- HfPtV (Pnma), (101) slab: ML-r2SCAN meta-GGA surface energy σ 2.17 J/m²
- YLuMg4Ge4 (Pm), (101) surface: ML-r2SCAN meta-GGA surface energy σ 0.88 J/m²